Properties predicted by machine learning for materials that may not exist

- ordered Mg0.5Zn0.5SiP2 (space group I-4), P monovacancy (V_P): ML-HSE (remark: further charges may be stable) (0/−) defect level above the top of the valence band 1.36 eV
- InBa6BN6 (space group Pm), N-site Si (Si_N): ML-r2SCAN with HSE06 band edges (remark: further charges may be stable) (0/−) defect level above the top of the valence band 0.99 eV
- PbTiO3 (lead titanium oxide) (space group I4/m), Ti-site Sc (Sc_Ti): ML-r2SCAN with HSE06 band edges (remark: further charges may be stable) (0/−) defect level above the top of the valence band 0.63 eV
- LiLa3SiS7 (space group P63), La-site Mg (Mg_La): ML-r2SCAN with HSE06 band edges (remark: further charges may be stable) (0/−) defect level above the top of the valence band 0.76 eV
- ordered Ga0.125Al0.875N (space group P63/mmc), Ga-site Mg (Mg_Ga): ML-DD-RSH-CAM (remark: further charges may be stable) (0/−) defect level above the top of the valence band 1.29 eV
- ordered Mg0.5Zn0.5Te0.5S0.5 (space group R3m), S monovacancy (V_S): ML-r2SCAN+rVV10 with HSE06 band edges (remark: further charges may be stable) (0/−) defect level above the top of the valence band 2.06 eV
- MgCuP (magnesium copper phosphide) (space group Pnma), Mg-site Li (Li_Mg): ML-HSE (remark: further charges may be stable) (0/−) defect level above the top of the valence band 0.01 eV
- Ba2AcGaS5 (barium actinium gallium sulfide) (space group Cmc21), Ac-site Sr (Sr_Ac): ML-r2SCAN+rVV10 with HSE06 band edges (remark: further charges may be stable) (0/−) defect level above the top of the valence band 0.58 eV
- La2Hf2O7 (lanthanum hafnium oxide) (space group Fd-3m), O monovacancy (V_O): ML-r2SCAN with HSE06 band edges (remark: further charges may be stable) (0/−) defect level above the top of the valence band 5.03 eV
- MgAl2C2 (magnesium aluminum carbide) (space group P-3m1), Mg-site Na (Na_Mg): ML-r2SCAN with HSE06 band edges (remark: further charges may be stable) (0/−) defect level above the top of the valence band 0.03 eV
- Ga4GeSb2Te (space group I-42m), Te-site In (In_Te): ML-HSE (remark: further charges may be stable) (0/−) defect level above the top of the valence band 0.02 eV
- Hf7ZrO16 (space group P1), Nb on Hf's site: ML-r2SCAN with HSE06 band edges (remark: further charges may be stable) (0/−) defect level above the top of the valence band 4.21 eV